Compound & Symmetry & Functional & Energy of the lowest-lying plasmon [eV] \\
\hline
Cu₄GePt₃Sr₂ & P4̄m2 & ML-DFT-r2SCAN & 11.5 \\
B₁₀GaW₂Zr₄ & P6̄m2 & ML-DFT-r2SCAN & 21.8 \\
AuCoNd & P6̄2m & ML-DFT-r2SCAN & 12.2 \\
C₂LaW & Pnma & ML-DFT-r2SCAN & 15.2 \\
BeHfTe & P6₃/mmc & ML-r2SCAN+rVV10 & 18.0 \\
AuTeV₂ & R3̄m & ML-DFT-r2SCAN & 16.0 \\
In₃RaSc₂ & P4/mmm & ML-DFT-r2SCAN & 11.0 \\
Bi₃Ga₃In₂Sn & Amm2 & ML-DFT-r2SCAN & 12.9 \\
Al₂Ga₂Na & P4/mbm & ML-DFT-r2SCAN & 13.4 \\
Ba4La4MgZn6W & Pmm2 & ML-DFT-r2SCAN & 10.0 \\
Cd₉Nb₂Ti & P4/mmm & ML-DFT-r2SCAN & 11.8 \\
Ga₉ScTi₂ & P4/mmm & ML-DFT-r2SCAN & 15.0 \\
AsC₂Hf₄Sb & P6̄m2 & ML-DFT-r2SCAN & 19.9 \\
CaPt₂Ti₂ & I4/mmm & ML-DFT-r2SCAN & 12.0 \\
Ag₈Al₃Y₂Zn₄ & I4/mmm & ML-DFT-r2SCAN & 11.1 \\
BiPdSc & F4̄3m & ML-DFT-r2SCAN & 13.0 \\
AgLa₂S₂Te₂ & I4/mmm & ML-r2SCAN+rVV10 & 7.7 \\
AlAs₂Sc₆Te₃ & C2/m & ML-DFT-r2SCAN & 16.7 \\
Nd2Rh2Hf & P4/mbm & ML-DFT-r2SCAN & 12.0 \\
CaZn₂Zr & P4/mmm & ML-DFT-r2SCAN & 12.9 \\
AlIn₅Mg₃Pd & C2/m & ML-DFT-r2SCAN & 11.8 \\
Y2SSb & Cmcm & ML-r2SCAN+rVV10 & 16.3 \\
CaHf2Mn3Ge3 & C2 & ML-DFT-r2SCAN & 16.7 \\
Ge₅La₂Li₂Mn₃ & C222₁ & ML-DFT-r2SCAN & 14.5 \\
Ir₄P₃Y & P4/mmm & ML-DFT-r2SCAN & 21.5 \\
In₂Mn₃Pd₅Zr₁₀ & Pbam & ML-DFT-r2SCAN & 13.9 \\
As₄BaRh₆ & P6̄m2 & ML-DFT-r2SCAN & 17.6 \\
Hf2ZnTe3 & R-3m & ML-DFT-r2SCAN & 17.6 \\
Zr2Rh9Ge & Cccm & ML-DFT-r2SCAN & 14.5 \\
AgBaGaTi₁₂Zn₆ & I4/mmm & ML-DFT-r2SCAN & 13.9 \\
Al₄MnRh₂ & P4/mmm & ML-DFT-r2SCAN & 19.1 \\
Fe₂RuSb & F4̄3m & ML-DFT-r2SCAN & 19.0 \\